Estimated by a model fitted to DFT

compound; functional; remark; work of separation W_sep [J m⁻²]
Fd-3m ZrW2(110) on P63mc MoN(10-10); surrogate r2SCAN+rVV10; -; 4.37
Cmcm ZrSi2(001) on R-3m PdCoO2(0001); surrogate r2SCAN+rVV10; -; 5.14
cubic HfC (100) on cubic TbNiSb (100); surrogate r2SCAN+rVV10; this method failed a lab check: work of separation; 2.03
R-3m KErS2(10-14) on R3m GeTe(11-20); surrogate r2SCAN+rVV10; -; 0.47
Ir(001) on MoN(10−10) (δ-MoN structure); surrogate r2SCAN+rVV10; this method has passed no lab check, and failed one on pairs that react; 3.82
TiAl3-type NbGa3 (112) on monoclinic Ta2Te3 (20-1); surrogate r2SCAN+rVV10; -; 0.81
hexagonal Ta5N6 (0001) on hexagonal SrPd5 (0001); surrogate r2SCAN+rVV10; -; 3.54
V (110)/B-type pentoxide-type Nb2O5 (111) interface; surrogate r2SCAN+rVV10; this method failed a lab check: a work of adhesion's change between two substrates; 3.29